| crystal | symmetry | method | result |
|---|---|---|---|
| CrPdP2O7 | C2 | ML-r2SCAN+U shifted to the HSE06 gap | optical birefringence (λ → ∞) 0.153 |
| CaIn2Te2Se2 | Cccm | ML-r2SCAN+rVV10 | elastic constant C12 19 GPa |
| Sc3Ag11 | Immm | ML-r²SCAN | absorption cross section per unit volume of a small sphere in water from 400 to 700 nm 26.0 μm²/μm³ |
| C13H20BNO2 | P-1 | ML-r2SCAN+rVV10 shifted to the HSE06 gap | V-number 30.1 |